Estimated by a model fitted to DFT

[surrogate HSE06] boron nitride (F-43m), In atom occupying a B lattice site complexed with a W atom occupying a B lattice site (In_{B}–W_{B}): E_bind for In_{B}[0] + W_{B}[2+] ⇌ (In_{B}–W_{B})[2+] (energy cost of separating the pair) = 0.14 eV
[estimated HSE06] 2H-tungsten(IV) selenide, Hf atom occupying a W lattice site complexed with a N atom occupying a Se lattice site (Hf_{W}–N_{Se}) (remark: shallow levels aren't counted): transition level ε(2-/3-) measured from the VBM = 1.26 eV
[ML-predicted HSE06] beta-Ga2O3 (C2/m), Sc on Ga's site next to interstitial Ga: E_bind for Fermi level at the host's own trapped hole's level (energy cost of separating the pair) = 0.37 eV
[surrogate HSE06] beta-Si3N4 (P63/m), As on N's site next to C on Si's site (remark: shallow levels aren't counted): transition level ε(+/0) measured from the VBM = 1.27 eV
[ML-HSE06] monoclinic zirconium(IV) oxide, Cu atom occupying a Zr lattice site complexed with H in an interstitial position (Cu_{Zr}–H_{i}) (remark: shallow levels aren't counted): transition level ε(-/2-) measured down from the CBM = 2.49 eV
[ML-HSE06] monoclinic hafnium(IV) oxide, Zr atom occupying a Hf lattice site complexed with H in an interstitial position (Zr_{Hf}–H_{i}): E_bind for Zr_{Hf}[0] + H_{i}[-] ⇌ (Zr_{Hf}–H_{i})[-] (energy cost of separating the pair) = 0.11 eV
[ML-predicted HSE06] wurtzite zinc monoxide (P63mc), S atom occupying an O lattice site complexed with an Y atom occupying a Zn lattice site (S_{O}–Y_{Zn}): E_bind for S_{O}[0] + Y_{Zn}[+] ⇌ (S_{O}–Y_{Zn})[+] (energy cost of separating the pair) = -0.18 eV
[estimated r2SCAN] diamond-cubic carbon, Ti_{i} migration, +2 charge state: migration barrier = 1.43 eV
[ML-HSE06] CuAu-I ordered InGaAs2 (P-4m2), C on In's site next to interstitial H, an ordered alloy (remark: shallow levels aren't counted): transition level ε(+/0) measured down from the CBM = 0.18 eV
[ML-predicted HSE06] fluorite-type calcium difluoride, La_{i} migration, +3 charge state: migration barrier = 2.98 eV
[ML-predicted HSE06] wurtzite gallium mononitride (P63mc), Cr in an interstitial position complexed with H in an interstitial position (Cr_{i}–H_{i}) (remark: shallow levels aren't counted): transition level ε(2+/+) measured from the VBM = 1.64 eV
[estimated r2SCAN] 4H-carborundum, V_{C}-mediated Fe_{C} diffusion, +3 charge state: migration barrier = 4.92 eV
[ML-HSE06] indium gallium zinc oxide (P2/m), Si atom occupying an In lattice site complexed with a Sr atom occupying a Zn lattice site (Si_{In}–Sr_{Zn}), long-range-ordered alloy: E_bind for Fermi level in the middle of the gap (energy cost of separating the pair) = 0.36 eV
[ML-predicted r2SCAN] zinc-blende gallium monoarsenide, V_{Ga}-mediated W_{Ga} diffusion, -2 charge state: migration barrier = 2.18 eV
[ML-predicted HSE06] elemental silicon-I, substitutional In impurity complexed with a substitutional Pd impurity (In_{Si}–Pd_{Si}) (remark: shallow levels aren't counted): transition level ε(+/0) measured down from the CBM = 0.69 eV
[estimated r2SCAN] GaSb (F-43m), Nb migration by the interstitial mechanism, zinc-blende, charge +1: migration barrier = 1.28 eV
[ML-predicted r2SCAN] rutile tin(IV) oxide, V_{Sn}-mediated C_{Sn} diffusion, -4 charge state: migration barrier = 2.65 eV
[ML-estimated HSE06] anatase titanium(IV) oxide, V_{Ti}-mediated Mo_{Ti} diffusion, -2 charge state: migration barrier = 2.73 eV
[ML-predicted HSE06] ordered Hf0.5Zr0.5O2 (Pc), B atom occupying a Zr lattice site complexed with a C atom occupying a Zr lattice site (B_{Zr}–C_{Zr}), long-range-ordered alloy (remark: shallow levels aren't counted): transition level ε(+/0) measured down from the CBM = 4.44 eV
[ML-predicted HSE06] α-quartz silicon(IV) oxide, vacancy on the O sublattice complexed with N in an interstitial position (V_{O}–N_{i}): E_bind for V_{O}[2+] + N_{i}[0] ⇌ (V_{O}–N_{i})[2+] (energy cost of separating the pair) = 2.11 eV
[ML-HSE06] α-aluminum(III) oxide, Be atom occupying an Al lattice site complexed with a native O interstitial (Be_{Al}–O_{i}) (remark: shallow levels aren't counted): transition level ε(2+/+) measured down from the CBM = 7.61 eV
[estimated r2SCAN] Y2O3 (Ia-3), S migration by the interstitial mechanism, bixbyite, charge +2: migration barrier = 1.77 eV
[ML-estimated r2SCAN] zinc-blende boron monoarsenide, V_{B}-mediated Hf_{B} diffusion, -1 charge state: migration barrier = 3.58 eV
[surrogate HSE06] zinc-blende aluminium arsenide (F-43m), Ca atom occupying an Al lattice site complexed with a vacancy on the Al sublattice (Ca_{Al}–V_{Al}): E_bind for Ca_{Al}[+] + V_{Al}[0] ⇌ (Ca_{Al}–V_{Al})[+] (energy cost of separating the pair) = 1.23 eV